Estimated by a model fitted to DFT

GeO2 (P42/mnm), nitrogen diffusing interstitially, rutile, 3+ charge state by ML-predicted r²SCAN => migration barrier 1.27 eV